Machine-learning estimates, not calculations

Q: What does estimated hybrid DFT (HSE06) give for germanium-site selenium neighboring silicon-site zinc in zinc-blende Si0.5Ge0.5 (ordered alloy phase)?
A: The binding energy Eb (Fermi level at the conduction band minimum, positive = bound) is 1.35 eV.